Estimated by a model fitted to DFT

compound  theory  remark  result
rhenium(0001) deposited on Si-ended ruthenium monosilicide (111)  ML-estimated r2SCAN+rVV10  this method has passed no lab check, and failed one on pairs that react  work of separation (WoS) 4.29 J m-2
I-42m NiSi3P4(102) on R-3m B6P(10-11)  ML-estimated r2SCAN+rVV10  -  work of interfacial separation 3.37 J m-2
tantalum hemicarbide (0001) (P$\bar{3}$m1) on lanthanum oxytelluride (103) (I4/mmm)  ML-estimated r2SCAN+rVV10  this method failed a lab check: work of separation  work of interfacial separation 1.74 J m-2
Pd$_3$Sn(110) (Pm$\bar{3}$m) on strontium hafnate (001) (Pnma)  ML-estimated r2SCAN+rVV10  this method failed a lab check: work of separation  work of interfacial separation 1.47 J m-2